Machine-learning estimates, not calculations

Q: What does surrogate HSE06 give for the Au_Si-Cu_i pair in silicon?
A: The fixed-charge binding energy for Au_Si(-1) + Cu_i(+1) → Au_Si–Cu_i(0) is 0.87 eV.

Task: estimate the ML-predicted HSE06 result for Si at a site normally held by Zn immediately neighbouring a single Si atom replacing Zn in zinc-blende ZnS (F-43m).
Answer: binding energy for E_F pinned at the valence band's top -1.64 eV